README: all listed values are machine-learned estimates of what the stated method would give and should not be cited as calculations or measurements. Some random noise has been added.

Next is the Ca(001)-on-aluminium diboride-type ScB2(10-11) interface carrying H at a dose of 1.1e15 cm^-2 (remark: not checked against measurements), where ML-r2SCAN puts the relaxed work of separation (cost per unit area of detaching the film, with the impurity on the more favourable face) at 1.33 J/m2.
For the impurity-modified work of separation for Na(110) bonded to ZrO2(210) (polar orthorhombic hafnia structure) with H impurities at 1.0e15 cm⁻² in between (remark: this method failed a lab check: a work of adhesion's change between two substrates), the ML-r2SCAN+rVV10 value is 1.10 J/m2.
For Ge containing one C atom in an interstitial position attached to a cluster of one Mg substituted next to a vacancy (remark: all defects neutral), the incremental interstitial binding energy expected from ML-HSE06 is about 3.8 eV.
For the Sb(0001)/MgTiO3(10-14) (ilmenite structure) interface with Cl at 1.10 monolayer coverage (remark: this method failed a lab check: a work of adhesion's change between two substrates), the relaxed separation energy per unit area at the ML-r2SCAN+rVV10 level of theory is 0.3 J/m2.
When Sn on a host lattice site at the interface between Ir2Si (Co2Si type) and Ge(001) (remark: an idealized interface) is treated with ML-r2SCAN, the segregation energy per atom (most stable interface position minus a position inside the semiconductor) is -0.2 eV.
The entry for a pair of adjacent defects in Ge comprising the S_i defect and the Cd_Ge substitutional defect records the ML-HSE06 binding energy (neutral pair relative to its separate neutral parts, positive if bound) as 1.3 eV.
[ML-HSE06] The pair stabilization energy (energy saved by combining two neutral defects into a neutral complex) for the first-neighbour pair formed by substitutional Se on the Ge site and the Au-on-Ge substitution in germanium is 1.4 eV.
